Values estimated by a neural network:

With an ML model of the study of adsorption in HSE06+D4 (starting from r2SCAN's structures), we obtain for the (20-1) surface of K3Sr2UO6 (C2/m) an adsorption energy of H by HSE06+D4 of -0.16 eV.
With ML-r2SCAN meta-GGA, we obtain for the (112) face of TaW (P4/mmm) a work function of 4.08 eV.